Values estimated by a neural network (not first-principles results):

ML-r²SCAN run on Pd2B/GaN(000-1) finished: interface energy = 1.32 J/m2
ML-r²SCAN run on Be4B/6H-SiC(000-1) finished: interface energy = 1.87 J/m2
ML-r²SCAN run on NiGa/AlGaN2(000-1) finished: interface energy = 1.73 J/m2
ML-r²SCAN run on NbGe2 on Ge(111) finished: interface energy = 1.29 J/m2